Approximate values from a learned model for materials that may not exist (not simulated directly).

1. rhombohedral LaSi2Ni6Ge2 (space group R-3m), (02-21) facet: ML-r2SCAN surface energy σ 1.4 J m-2
2. monoclinic BeScZrN3 (space group C2/m), (131) facet: ML-r2SCAN ionization potential 4.2 eV
3. monolayer SnS2 on Mg(0001): ML-r2SCAN+rVV10 unrelaxed W_sep 7.9 J m-2
4. film of Ni (111) on LaAlO3 (10−14): ML-r2SCAN+rVV10 (remark: this method failed a lab check) separation work 1.5 J m-2
5. SnBrCl3 (space group P1): ML-HSE06 estimated energy band gap 4.0 eV
6. monoclinic Sr6PN2I3 (space group C2/m): ML-r2SCAN ΔH_f -1.4 eV/atom
7. InxGa1−xAs (x = 0.3125)/InxAl1−xAs (x = 0.6875) heterostructure, pseudomorphic on InP(001): ML-HSE06+SOC (remark: this method failed a lab check) CBM of In0.6875Al0.3125As relative to In0.3125Ga0.6875As 0.2 eV
8. tetragonal CdZnTe2 (100) [zincblende (110)] deposited on trigonal La2O2S (0001), lattice match 2: ML-r2SCAN+rVV10 (remark: this method failed a lab check) ideal work of separation (W_sep) 0.4 J m-2